{"compound": "amorphous barium zirconium oxide (Ba₀.₇₆Zr₀.₂₄O₁.₂₄)", "method": "ML-r2SCAN with HSE06's shift", "remark": "a learned potential made the glass; this method failed a lab check", "predicted Tauc gap [eV]": 4.26}
{"compound": "amorphous SiBBaON (31 at.% Si, 2.9 at.% B, 2.6 at.% Ba, 52.7 at.% O and 10.8 at.% N)", "method": "ML-r2SCAN with HSE06's shift", "remark": "a learned potential made the glass; this method failed a lab check", "predicted Tauc gap [eV]": 5.77}
{"compound": "amorphous Ca52Al37Mo11 oxide", "method": "ML-r2SCAN with HSE06's shift", "remark": "a learned potential made the glass; this method failed a lab check", "predicted Tauc gap [eV]": 4.39}
{"compound": "amorphous IGTO (Sn:Ga:In = 65:22:13)", "method": "ML-r2SCAN with HSE06's shift", "remark": "a learned potential made the glass; this method failed a lab check", "predicted Tauc gap [eV]": 2.30}